Estimated by a model fitted to DFT

Crystal	Case	Theory	Remark	(+7/+6) transition level above the valence band [eV]
monoclinic HfO<sub>2</sub>	As-Cu pair (As<sub>O</sub>–Cu<sub>i</sub>)	ML-predicted DFT-HSE06	shallow levels aren't counted	1.13